Estimated by a model fitted to DFT

surrogate r²SCAN+rVV10 predicts that P63/mmc Ti3SiC2(0001) on P63/mmc WB2(0001) has a work of separation of 7.18 J/m². surrogate r²SCAN+rVV10 gives BaF$_{2}$(110) covered by Ni(001) (remark: this method failed a lab check: a work of adhesion's change between two substrates) a work of separation of 0.59 J/m². surrogate r²SCAN+rVV10 gives P4$_{1}$2$_{1}$2 TeO$_{2}$(110) covered by C2/m Y$_{2}$Si$_{2}$O$_{7}$(110) a work of separation of 1.01 J/m². surrogate r²SCAN+rVV10 gives F$\bar{4}$3m InP(110) covered by P6$_{3}$/m Nb$_{3}$Se$_{4}$(10$\bar{1}$0) (remark: this method failed a lab check: work of separation) a work of separation of 1.01 J/m². surrogate r²SCAN+rVV10 gives Cmce CoGe$_{2}$(111) covered by Pnma Co$_{2}$Si(001) a work of separation of 3.2 J/m². surrogate r²SCAN+rVV10 predicts that Pbam Y$_{4}$C$_{5}$(110) covered by Pm$\bar{3}$m FeNi$_{3}$(100) has a work of separation of 3.33 J/m². surrogate r²SCAN+rVV10 predicts that I4/mmm TiH2(101) on Pm-3m CuAu3(111) has a work of separation of 2.08 J/m². surrogate r²SCAN+rVV10 gives Pnma BaBr$_{2}$(100) covered by Pnma TiSi(210) (remark: this method failed a lab check: work of separation) a work of separation of 0.6 J/m². surrogate r²SCAN+rVV10 gives Pnma Fe$_{3}$C(110) covered by Pm$\bar{3}$m LiTl(110) a work of separation of 1.79 J/m². surrogate r²SCAN+rVV10 gives Pm$\bar{3}$m SrTl(100) covered by Pm$\bar{3}$m NbIr$_{3}$(110) a work of separation of 3.28 J/m². surrogate r²SCAN+rVV10 predicts that Fm-3m CaS(100) on P-3m1 Sm2O2Se(01-11) has a work of separation of 0.72 J/m². surrogate r²SCAN+rVV10 gives Cmmm CdUO$_{4}$(010) covered by C2/m TaAs$_{2}$(20$\bar{1}$) (remark: this method failed a lab check: work of separation) a work of separation of 1.24 J/m². surrogate r²SCAN+rVV10 predicts that P4/nmm LaOBr(001) on P-43n Ag3PO4(100) has a work of separation of 0.73 J/m². surrogate r²SCAN+rVV10 predicts that Fd$\bar{3}$m Ge(110) covered by Pm$\bar{3}$m HfRu(111) (remark: this method failed a lab check: work of separation) has a work of separation of 3.77 J/m². surrogate r²SCAN+rVV10 predicts that R$\bar{3}$ CrCl$_{3}$(0001) covered by I4/m Ba$_{2}$CaWO$_{6}$(101) has a work of separation of 0.38 J/m². surrogate r²SCAN+rVV10 predicts that P6$_{3}$/mmc Ti$_{3}$Al(10$\bar{1}$0) covered by Fm$\bar{3}$m PtSn$_{2}$(111) has a work of separation of 2.6 J/m². surrogate r²SCAN+rVV10 predicts that Fm$\bar{3}$m Th(111) covered by Fd$\bar{3}$m PrPt$_{2}$(111) has a work of separation of 2.96 J/m². surrogate r²SCAN+rVV10 gives Ce(001) on Pd2Si(0001) (Fe2P structure) (remark: this method has passed no lab check, and failed one on pairs that react) a work of separation of 3.25 J/m². surrogate r²SCAN+rVV10 predicts that Cmcm KCuO$_{2}$(110) covered by P3$_{2}$21 SiO$_{2}$(10$\bar{1}$0) has a work of separation of 0.56 J/m². surrogate r²SCAN+rVV10 gives Pm$\bar{3}$m BaSnO$_{3}$(100) covered by Pm$\bar{3}$m PdCu$_{3}$(100) (remark: this method failed a lab check: work of separation) a work of separation of 1.9 J/m². surrogate r²SCAN+rVV10 gives Pm-3n W(100) on Fm-3m NdTe(100) a work of separation of 2.27 J/m². surrogate r²SCAN+rVV10 gives Fm$\bar{3}$m LiI(100) covered by P$\bar{3}$m1 Mg$_{3}$Nb$_{6}$O$_{11}$(01$\bar{1}$2) a work of separation of 0.8 J/m². surrogate r²SCAN+rVV10 predicts that P6/mmm HfB2(0001) on Fm-3m Pt(111) has a work of separation of 6.23 J/m². surrogate r²SCAN+rVV10 gives Zn(0001) on LiF(110) (rock salt structure) (remark: this method failed a lab check: a work of adhesion's change between two substrates) a work of separation of 0.45 J/m².